Estimated by a model fitted to DFT

{"compound": "diamond (C)", "system": "Ni-Ni pair (Ni_i–Ni_i)", "method": "ML-predicted HSE", "complex binding energy for neutral defects (positive means attraction) [eV]": 1.03}
{"compound": "Si3N4", "space_group": "P63/m", "system": "vanadium migration by the interstitial mechanism, β-phase, charge +3", "method": "ML-HSE", "migration barrier [eV]": 0.64}
{"compound": "hexagonal GaN", "system": "Co-N pair (Co_i–N_i)", "method": "ML-HSE", "remark": "shallow levels aren't counted", "(+2/+1) double donor level above the valence band [eV]": 1.33}
{"compound": "monoclinic ZrO2", "system": "Ba-Ni pair (Ba_Zr–Ni_i)", "method": "surrogate HSE", "remark": "shallow levels aren't counted", "(0/-1) acceptor level above the valence band [eV]": 2.68}